Y3FeO6 (space group #72)
functional: ML-r²SCAN shifted to the HSE06 gap
optical constant n at 589 nm: 2.00

B6H10Sr2S4 (space group #72)
functional: ML-r²SCAN+rVV10 shifted to the HSE06 gap
optical constant n at 589 nm: 1.97

KTa3O8 (space group #63)
functional: ML-r²SCAN shifted to the HSE06 gap
optical constant n at 589 nm: 1.98

Li6Zr2O7 (space group #15)
functional: ML-r²SCAN shifted to the HSE06 gap
optical constant n at 589 nm: 1.85

FrKIrF6 (space group I-4)
functional: ML-r²SCAN shifted to the HSE06 gap
optical constant n at 589 nm: 1.55

LiPt3CrS8 (space group #160)
functional: ML-r²SCAN+U shifted to the HSE06 gap
optical constant n at 589 nm: 3.85

Rb2Ag(GaF4)F2 (space group P1)
functional: ML-r²SCAN shifted to the HSE06 gap
optical constant n at 589 nm: 1.50

KCe(NH2)4 (space group #15)
functional: ML-r²SCAN shifted to the HSE06 gap
optical constant n at 589 nm: 1.71

FeP3O9 (space group #56)
functional: ML-r²SCAN+U shifted to the HSE06 gap
optical constant n at 589 nm: 1.67

PuAs2O6F2 (space group #164)
functional: ML-r²SCAN+rVV10 shifted to the HSE06 gap
optical constant n at 589 nm: 1.75

BaAu2SnSe4 (space group #23)
functional: ML-r²SCAN+rVV10 shifted to the HSE06 gap
optical constant n at 589 nm: 3.09

Na2NbI6 (space group #148)
functional: ML-r²SCAN+rVV10 shifted to the HSE06 gap
optical constant n at 589 nm: 2.51